{"compound": "CaZrNi2Ge4", "space_group": "Amm2", "method": "ML-r2SCAN", "compression modulus [GPa]": 110}
{"compound": "Ag1 Hf4 Zn3", "space_group": "I4/mmm", "method": "ML-r2SCAN", "predicted energy band gap [eV]": 0.0}
{"compound": "Ba1 Mg3 O7 Se3", "space_group": "Cmmm", "method": "ML-r2SCAN", "mh* [m_0]": 1.6}
{"compound": "Al1 In1 P2 Se8", "space_group": "P222", "method": "ML-r2SCAN", "static εr": 6.2}
{"compound": "Ge3 Ni1 O6 Sn1", "space_group": "P63/mmc", "method": "ML-r²SCAN+U and HSE06", "high-frequency relative permittivity": 4.6}
{"compound": "amorphous Hf61Zr28Si11 oxide", "method": "ML-r²SCAN+rVV10", "remark": "a learned potential made the glass", "tensile modulus [GPa]": 137}
{"compound": "crystalline Ta3PdC4 on amorphous ZrO2", "method": "ML-r2SCAN", "remark": "a learned potential made the glass; this method failed a lab check", "gate electrode EWF [eV]": 4.1}
{"compound": "ScB2(0001) (P6/mmm)/SrSiO3(10-1) (C2/c) interface", "method": "ML-r²SCAN+rVV10", "remark": "this method failed a lab check", "separation work [J m-2]": 1.3}
{"compound": "MgNiScTaO6", "space_group": "R3", "method": "ML-HSE06", "predicted energy band gap [eV]": 5.3}
{"compound": "Fe4 Rh3 Sn4 Ti4", "space_group": "P-43m", "method": "ML-r2SCAN", "formation enthalpy [eV atom⁻¹]": -0.4}
{"compound": "Au1 Si3 Sr3", "space_group": "C2/m", "method": "ML-r2SCAN", "formation enthalpy [eV atom⁻¹]": -0.6}
{"compound": "largely disordered HfBi on amorphous HfO2", "method": "ML-r2SCAN", "remark": "a learned potential made the glass; this method failed a lab check", "gate electrode EWF [eV]": 3.5}